These calculated values have been blurred a little, so none is exact.

The entry for Au(111) on Nb2O5(110) (B-type pentoxide structure) (remark: this method failed a lab check: a work of adhesion's change between two substrates) records the approximate r2SCAN+rVV10 interface separation energy as about 0.82 J/m2.
With exchange and correlation described by approximate HSE06, the E_b (neutral defects, energy released on pairing) for C on N's site next to Mg on Ga's site in wurtzite GaN (P63mc) is 0.91 eV.
System: substitutional S on Ge or Si sites at the Ge/Si(110) interface (0.8 × 10¹⁴ atoms per square centimeter); functional: approximate r2SCAN; energy of segregation from the germanium interior to the interface: about 0.09 eV.
The approximate HSE06 prediction for the E_mig for 3D diffusion of the lanthanum–vacancy pair moving on the aluminum sublattice in corundum alumina (q = -3) (remark: The lowest form has the vacancy as far from the guest as the definition allows, so they may repel, and be kept together only by the definition) is about 2.82 eV.
At the approximate r2SCAN level, the upper limit on E_mig for 3D diffusion for migration of the boron interstitial in β-silicon nitride (q = -1) is 2.25 eV.
For Se substituting for Ge or Si at the interface between Si₀.₅Ge₀.₅ and the Ge(001) substrate (1.55 × 10¹⁴ atoms per square centimeter) (remark: the alloy is an ordered stand-in), we find the approximate HSE06 energy of segregation from the germanium interior to the interface to be about -0.1 eV.
The Schottky barrier Φ_n obtained with approximate r2SCAN with HSE06 band edges for IrGe on α-Ga2O3(11-20) (remark: this method failed its lab check) is about 1.8 eV.
The approximate r2SCAN result for the E_mig for 3D diffusion of Al migration by the interstitial mechanism in Cu2O (Pn-3m, cuprite, charge +1) (remark: The r2SCAN search in the smaller supercell gave a path whose top lies 0.6 eV above this path's highest saddle in that same cell; r2SCAN's barrier changed by +0.35 eV from the smaller supercell to the larger, so it may not be converged in the cell's size; In r2SCAN a form with the displaced host atom further from the guest, or the host further rearranged, lies up to 0.2 eV below the lowest compact form) is about 0.72 eV.
Approximate HSE06 energy change on moving the impurity from the interior of GaAs to the interior of In₀.₅Ga₀.₅P for Sb in place of As or P at the interface of In0.5Ga0.5P on GaAs(001) (1.56×10¹⁴ per cm²): 0.22 eV.
For the E_mig for 3D diffusion of migration of the lithium interstitial in rock-salt magnesium oxide (q = +1), approximate r2SCAN yields 1.40 eV.
At the approximate HSE06 level, the E_b (E_F at the VBM, energy released on pairing) for Bi on Ge's site next to Sn on Ge's site in diamond-cubic Ge (Fd-3m) is about 0.12 eV.
The approximate HSE06 functional places the E_b (La(Hf)⁺¹ + Y(Zr)⁰ → (La(Hf)–Y(Zr))⁺¹, energy released on pairing) for the yttrium-lanthanum pair (Y(Zr)–La(Hf)) in monoclinic HfZrO₄ (HZO) (Pc, #7, ordered alloy structure) (remark: the host may rearrange around La_Hf–Y_Zr(+1); the host may rearrange around La_Hf(+1)) at 0.67 eV.
The work of separation per unit area for SrSn₂As₂(0001) [R3̄m] on a Zr₅Te₆(112̄0) [P3̄m1] substrate, according to approximate r2SCAN+rVV10, is about 1.3 J/m2.
Estimated valence band offset of PtTe₂ with respect to HfSe₃ for a HfSe₃/PtTe₂ van der Waals heterostructure (remark: unreliable, as it has next to no gap; this method failed a lab check: barrier for holes) (approximate r2SCAN+rVV10 with HSE06 band edges): about 0.52 eV.
With approximate r2SCAN+rVV10 with HSE06 band edges, the conduction band offset of Mo₀.₂₅W₀.₇₅Te₂ with respect to HfSSe for a MoₓW₁₋ₓTe₂ (x = 0.25)/HfSSe van der Waals heterostructure (remark: unreliable, as it has next to no gap) is 1.5 eV.
Approximate r2SCAN E_b (Sc(Si)⁻¹ + V(C)⁺¹ → (Sc(Si)–V(C))⁰, energy released on pairing) for the vacancy-scandium pair (V(C)–Sc(Si)) in 4H-silicon carbide: 2.44 eV.
Using approximate r2SCAN, we find that the (0/−2) thermodynamic transition level above the valence band edge for the hydrogen-nitrogen pair (Hᵢ–N(O)) in corundum (alumina) is about 6.54 eV.
Density functional theory with approximate r2SCAN with HSE06 band edges puts the Schottky barrier Φ_p for H-terminated diamond(111) with a TiP overlayer (remark: this method failed its lab check) at 0.34 eV.
